Estimates, from a fitted model

Each compound, then its ML-estimated phonon thermal conductivity [W/(m K)]
V<sub>3</sub>CaS<sub>4</sub>, 8.5
Ca5Ga0.15In1.85Sb6, 0.99
AgSrP<sub>2</sub>, 1.97
ReTeSe, 10.1
AlYb<sub>4</sub>AsSe<sub>9</sub>, 0.90
TiCa<sub>2</sub>Te<sub>2</sub>S<sub>2</sub> (#139), 1.34
Na2S2Sr, 4.03
Er6NiSe2 (erbium nickel selenide), 3.02
NdCuS<sub>1.7</sub>Se<sub>0.3</sub>, 1.25
Nb0.86Co0.94Pd0.06Sb, 3.66
Ga<sub>5</sub>PtCe, 3.23
Dy<sub>4</sub>GeTeS<sub>7</sub>, 1.36
Co<sub>0.31</sub>Ni<sub>0.69</sub>Sb<sub>3</sub>, 3.37
Rb2BaSiSe4, 0.58
CoFeSb<sub>6</sub>, 3.76
GaPdSb6, 1.58
CaFe<sub>1.7</sub>Co<sub>0.3</sub>Ge<sub>2</sub>, 4.23
SnBi3BTe7, 0.462
Dy<sub>2</sub>SrTe<sub>4</sub>, 1.68
NbCoGe, 13.8
Sm<sub>0.95</sub>Tb<sub>0.05</sub>Mg<sub>3</sub>P<sub>3</sub>, 3.51
FeSb<sub>2</sub>Se (#204), 2.97
Ca<sub>3.52</sub>Tb<sub>0.48</sub>Bi<sub>3</sub>, 1.25
Ta<sub>0.81</sub>Co<sub>0.5</sub>Cu<sub>0.5</sub>Sb, 2.50